Properties predicted by machine learning for possibly hypothetical materials (not first-principles results).

We ran ML-r2SCAN on Pd9Ge2Te6 in Cm, #8 and found that its shear modulus μ is 23.8 GPa.